Surrogate-model predictions

ML-estimated hybrid DFT (HSE06) gives a Mg–O defect pair (Mg_Mo–O_S) in 2H-MoS₂ [P6₃/mmc, No. 194] an E_bind for neutral pair from neutral constituents (energy released on pairing) of 0.86 eV. ML-estimated hybrid DFT (HSE06) predicts that P migration by the interstitial mechanism in Y2O3 [Ia-3] (bixbyite, charge +5) has a migration barrier of 2.85 eV. estimated hybrid DFT (HSE06) predicts that Fe on Sr's site next to Ta on Sr's site in tetragonal SrTiO3 [I4/mcm] has an E_bind for Fe_Sr[+] + Ta_Sr[3+] ⇌ (Fe_Sr–Ta_Sr)[4+] (energy released on pairing) of 0.03 eV. ML-predicted hybrid DFT (HSE06) predicts that a C–Cu defect pair (C_O–Cu_Si) in α-quartz O₂Si [P3₂21, No. 154] (remark: shallow levels aren't counted) has a (3-/5-) level relative to the valence band maximum of 7.24 eV. estimated hybrid DFT (HSE06) predicts that Sb on Al's site next to Sn on Al's site in α-Al2O3 [R-3c] (remark: shallow levels aren't counted) has a (+/-) level relative to the valence band maximum of 5.62 eV. ML-estimated hybrid DFT (HSE06) predicts that a C–Ge defect pair (C_O–Ge_Mg) in MgO has an E_bind for neutral pair from neutral constituents (energy released on pairing) of 4.81 eV. ML-hybrid DFT (HSE06) predicts that an In–Co defect pair (In_Ti–Coᵢ) in rutile O₂Ti (remark: shallow levels aren't counted) has a (3+/2+) level relative to the valence band maximum of 0.25 eV. ML-estimated hybrid DFT (HSE06) gives a Lu–Mg defect pair (Lu_Hf–Mg_Hf) in HfO₂ [Pca2₁, No. 29] an E_bind for Fermi level at the host's own trapped hole's level (energy released on pairing) of 0.77 eV.